# ML estimates for possibly hypothetical materials

| Compound | Space group | System | Functional | Remark | Result |
|---|---|---|---|---|---|
| orthorhombic Pb3O4(110)/cubic La2Hf2O7(110) interface | - | - | ML-r2SCAN+rVV10 with HSE06 band edges | - | valence offset (film less substrate) 1.00 eV |
| CaMgMnO4 | Pmc21 | - | ML-r2SCAN+U | - | electron effective mass 0.89 electron masses |
| Pb(001)–LiYF4(101) (scheelite structure) interface | - | - | ML-r2SCAN+rVV10 with HSE06 band edges | - | electron barrier 3.87 eV |
| ZrOs deposited on Si(111) | - | - | ML-r2SCAN | - | interface energy 0.60 J/m² |
| LaCeTiO5 | P21/m, #11 | - | ML-r2SCAN | - | mean lattice thermal conductivity with one isotope of each element at 300 K by the Boltzmann equation in r2SCAN 2.84 W/(m K) |
| bilayer of TaIrSe4 | - | - | ML-r2SCAN+rVV10 | this method failed a lab check | work of separation 0.340 J/m² |
| bcc Al | - | dilute Ta dopant | ML-r2SCAN | - | heat of solution from its element -0.52 eV |
| amorphous Y90Ta7Hf3 oxide | - | - | ML-r2SCAN+rVV10 | a learned potential made the glass | Young's modulus 114 GPa |